Surrogate-model predictions

compound	method	remark	work of separation [J/m²]
cubic LaNi2 (111)/cubic MgPd (111)	estimated r2SCAN+rVV10	-	2.38
orthorhombic Pd2B (010)/rhombohedral CaPtF6 (01-12)	estimated r2SCAN+rVV10	this method failed a lab check: work of separation	0.84
monoclinic TaSb2 (10-1)/cubic Ca3SnO (110)	estimated r2SCAN+rVV10	this method failed a lab check: work of separation	1.08
P21/c Pd7Se2(001) on Fm-3m Al(110)	estimated r2SCAN+rVV10	-	3.8
orthorhombic Zr2Se (100)/cubic YbHg (110)	estimated r2SCAN+rVV10	-	1.77
Pm-3m MgAu(110) on I4/mcm Ta2B(101)	estimated r2SCAN+rVV10	-	2.88
orthorhombic TaB (010)/tetragonal Ti4O5 (101)	estimated r2SCAN+rVV10	-	4.43
tetragonal ThOS (001)/rhombohedral CaMgC2O6 (21-34)	estimated r2SCAN+rVV10	-	0.66
W (100) (Pm-3n)/orthorhombic ZrO2 (100)	estimated r2SCAN+rVV10	this method failed a lab check: work of separation	2.9
F-43m BN(110) on Pnma CaTiO3(100)	estimated r2SCAN+rVV10	-	1.05
trigonal Ti3O (10-10)/hexagonal Ti2AlN (0001)	estimated r2SCAN+rVV10	-	3.56
film of Rh (111) on C54-structured TiSi2 (001)	estimated r2SCAN+rVV10	this method has passed no lab check, and failed one on pairs that react	4.97
orthorhombic PtGe (011)/cubic Ir (110)	estimated r2SCAN+rVV10	-	3.53
cubic LaNi2 (100)/cubic Au (110)	estimated r2SCAN+rVV10	-	3.08
Pm-3m HoHg(100) on Fm-3m LiF(100)	estimated r2SCAN+rVV10	this method failed a lab check: work of separation	0.59
tetragonal WSi2 (101)/monoclinic Ga2O3 (100)	estimated r2SCAN+rVV10	this method failed a lab check: work of separation	0.83